Estimates, from a fitted model

Each compound, then its ML-estimated Debye temperature [K]
Ba$_{0.7031}$Si$_{0.1869}$P$_{12}$Ir$_4$: 398
CaYP$_3$ [I4mm]: 391
Al$_8$Co$_{17}$Cr$_{17}$Cu$_8$Ru$_{17}$Ni$_{33}$: 435
RbTm$_3$ZrMg$_4$: 201
Ce$_{0.98}$Sb$_{0.567}$Bi$_{0.243}$Te$_{1.21}$: 199
Cu0.7Zn0.3S2: 355
HfS$_2$O$_8$: 439
InCuSb$_2$: 196